# Machine-learning estimates for materials that may not exist (not simulated directly)

## strontium magnesium bismuth nitride Sr2MgBiN (space group P21/m), (001) surface plane, from the bulk band edges
ML-r2SCAN+rVV10 results
IP: 2.4 eV

## Al0.875Ga0.125As0.5625P0.4375/GaAs on GaAs(001)
ML-HSE06+SOC results
remark: this method failed a lab check
conduction band step from the first layer to the second layer: 0.1 eV

## Co2PdCu (space group P4mm)
ML-r²SCAN results
estimated energy gap: 0.0 eV

## aluminum tantalum oxide AlTaO4 (space group Pbcn), aluminum vacancy diffusion, ion charge: 3, path: the easiest
ML-HSE06 on a learned potential's paths results
diffusion energy barrier: 1.8 eV